Zr2ZnPd18Pt4Rh2 (P3121), (01-11) surface by ML-RPBE => N adsorption energy (RPBE) 0.03 eV